Neural-network predictions for materials that may not exist

At the ML-r2SCAN with HSE06 band edges level, interstitial Sc in CaSc2O4 in Pnma (remark: further charges may be stable) shows a (1+/0) thermodynamic transition level below the conduction band edge of 0.36 eV. At the ML-hybrid DFT (HSE06) level, S at the As position in Ba3Ge2As4 in #115 (remark: further charges may be stable) shows a (1+/0) thermodynamic transition level below the conduction band edge of 0.01 eV. According to ML-hybrid DFT (HSE06), Sm on Ti's site in Ca3TiO5 in I4/mcm (remark: further charges may be stable; 4f levels left out) has a (1+/0) thermodynamic transition level below the conduction band edge of 4.05 eV. At the ML-r2SCAN with HSE06 band edges level, Cl on O's site in In2SnO5 in Cmcm (remark: further charges may be stable) shows a (1+/0) thermodynamic transition level below the conduction band edge of 0.02 eV.